# Machine-learning estimates

Crystal & Theory & Remark & E$_{form}$ [eV per atom] \\
\hline
amorphous TiO$_{2}$–GeO$_{2}$–La$_{2}$O$_{3}$ (56.8 mol% TiO$_{2}$, 29.5 mol% GeO$_{2}$, 13.6 mol% La$_{2}$O$_{3}$) & ML-r2SCAN+rVV10 & a learned potential made the glass & -3.0 \\
amorphous Hf77Si16Al4Zr3 oxide & ML-r2SCAN+rVV10 & a learned potential made the glass & -3.6 \\
amorphous Zr49Si21Al19Hf11 oxide & ML-r2SCAN+rVV10 & a learned potential made the glass & -3.4 \\
amorphous Al$_{43}$B$_{57}$ (at.%) & ML-DFT (r2SCAN) & a learned potential made the glass & 0.0 \\